Estimates, from a fitted model

For each compound: ML-estimated lattice constant c [ångströms]; ML-estimated total thermal conductivity [W m⁻¹ K⁻¹]
P6₃/mcm Zr₅AlGa₃: 5.38 10.4
I4/mmm BaMn₀.₁₄Fe₁.₈₆As₂: 14.23 2.19
I4/mmm SrZn₂Au₂: 9.98 43.3
P321 Sr₃SbGa₃(SiO₇)₂: 4.990 1.64